CaMgSi [Pnma], Li_Ca center by ML-HSE (remark: further charges may be stable) -> transition level above valence band (0/-1) 0.00 eV
ZnGa2GeN4 [I-42m], S_N center by ML-DD-RSH-CAM (remark: further charges may be stable) -> transition level above valence band (0/-1) 3.86 eV
KLaP4O12 [P21], Ti_P center by ML-r2SCAN with HSE06 band edges (remark: further charges may be stable) -> transition level above valence band (0/-1) 2.62 eV
Al3O3(PO4) [R3m], Cr_Al center by ML-r2SCAN with HSE06 band edges (remark: further charges may be stable) -> transition level above valence band (0/-1) 5.82 eV
AuInHfO5 [C2/m], W_In center by ML-HSE (remark: further charges may be stable) -> transition level above valence band (0/-1) 2.96 eV
AgMg2AlTe4 [I-42m], Va_Al center by ML-r2SCAN+rVV10 with HSE06 band edges (remark: further charges may be stable) -> transition level above valence band (0/-1) 0.99 eV
CuCdGaTe3 [Cm], Li_Cd center by ML-r2SCAN+rVV10 with HSE06 band edges (remark: further charges may be stable) -> transition level above valence band (0/-1) 0.04 eV
Mg2SnSiAs4 [I-4], Al on Sn's site by ML-r2SCAN+rVV10 with HSE06 band edges (remark: further charges may be stable) -> transition level above valence band (0/-1) 0.05 eV
Ca5MgTe6 [C2/m], V on Mg's site by ML-HSE (remark: further charges may be stable) -> transition level above valence band (0/-1) 1.97 eV
alpha-Ge3N4, N_Ge center by ML-HSE (remark: further charges may be stable) -> transition level above valence band (0/-1) 2.57 eV
ScAlTiO5 [P21/c], Ni_O center by ML-r2SCAN with HSE06 band edges (remark: further charges may be stable) -> transition level above valence band (0/-1) 3.96 eV
BaZnSbTe4 [P21/c], Zn vacancy by ML-DD-RSH-CAM (remark: further charges may be stable) -> transition level above valence band (0/-1) 0.31 eV
CaZn2Sb2 [P-3m1], Cr on Zn's site by ML-HSE (remark: further charges may be stable) -> transition level above valence band (0/-1) 0.13 eV
Al6C3N2 [R-3m], B on C's site by ML-HSE (remark: further charges may be stable) -> transition level above valence band (0/-1) 0.12 eV
LiLaO2 [P21/c], Er_Li center by ML-r2SCAN with HSE06 band edges (remark: further charges may be stable; 4f levels left out) -> transition level above valence band (0/-1) 4.73 eV
GeSe2 [P21/c], Va_Ge center by ML-HSE (remark: further charges may be stable) -> transition level above valence band (0/-1) 1.70 eV